At the ML-DFT (r2SCAN) level, an Os3Y/silica gate stack (remark: a learned potential made the glass) shows an unrelaxed W_sep of 1.86 J/m^2.
According to ML-DFT (r2SCAN), rhombohedral Cu7Ge8O24 (space group R3, no. 146) has a heat of formation of -1.31 eV atom⁻¹.
According to ML-r²SCAN with HSE06 band edges, the vanadium nitride–zinc oxide (000-1) interface (remark: this method failed a lab check) has a φBn of -0.06 eV.
According to ML-DFT (r2SCAN), Cu5PtGe2 (space group I4/mmm) has a bare plasma frequency ωpl of 6.80 eV.
At the ML-DFT (r2SCAN) level, a neutral Mg vacancy in Mg2Zr3N5 (space group Cmmm) (Mg-rich) shows a formation energy E_f of 2.19 eV.
At the ML-r²SCAN+rVV10 with HSE06 band edges level, tin tungstate (010) (Pnna) contacted by tantalum nitride (10-11) (P-6m2) (remark: this method failed a lab check) shows a φBn of -0.04 eV.
According to ML-r²SCAN+U on a learned potential's paths, O migration by the vacancy mechanism in Ca2PtO4 (space group I41/acd) (charge: -2, path: the easiest) has a diffusion barrier of 1.21 eV.
At the ML-HSE06 + SOC level, the Al0.875Ga0.125As0.5625P0.4375/In0.75Al0.25P interface grown on AlAs0.25P0.75(110) (remark: this method failed a lab check) shows a band offset CBM(In0.75Al0.25P) − CBM(Al0.875Ga0.125As0.5625P0.4375) of 0.00 eV.
At the ML-DFT (r2SCAN) level, O in Ag at 400 K shows a GB segregation free energy of -0.42 eV.
According to ML-DFT (r2SCAN), tetragonal Li3GeBi7Te13 (space group P42/mmc, no. 131) has a predicted electronic band gap of 0.58 eV.
At the ML-DFT (r2SCAN) level, Y3CuBPd2W4 (space group R3) shows a room-temperature resistivity of 93 μΩ cm.
According to ML-HSE06 + SOC, the In0.1875Al0.5Ga0.3125P/gallium arsenide interface grown on GaP(001) (remark: this method failed a lab check) has a band offset VBM(In0.1875Al0.5Ga0.3125P) − VBM(GaAs) of -0.91 eV.
According to ML-hybrid DFT (HSE06), rhombohedral TiNb3O6 (space group R-3, no. 148) has a heat of formation of -2.71 eV atom⁻¹.
According to ML-r²SCAN+rVV10, single-layer molybdenum disulfide in contact with zirconium silicon telluride has an unrelaxed work of adhesion of 0.29 J/m^2.
According to ML-r²SCAN+rVV10 with HSE06 band edges, a Cl-on-S substitution in cubic AgGaCr4S8 (space group F-43m, no. 216) (remark: further charges may be stable) has a donor level (+/0) above Ev of 1.59 eV.
According to ML-r²SCAN+rVV10, rhombohedral ordered Ga0.5Al0.5GeSe (space group R3m, no. 160) has an effective mass of holes of 0.36 mₑ.